Estimates, from a fitted model

Columns: ML-estimated melting point [K]; ML-estimated Young modulus [GPa]; ML-estimated Debye temperature θ_D [kelvin]
Rh13Al14, 2285, 268, 500
Sb2C2SeS4, 629, 23.7, 182
GeAu3, 837, 57, 146
Nb2Zn17, 1136, 149, 353
CuY3, 1086, 44.1, 213
MgSnS3, 1244, 76, 311
Si2GeSe2S3, 868, 26.9, 208
Ba2Sn, 1337, 27.8, 144